Estimated by a model fitted to DFT

C2/m Nb6C5(11-1) on R-3m Ti5Al2C3(0001) was studied in ML-r2SCAN+rVV10, where its work of separation equals 4 J/m².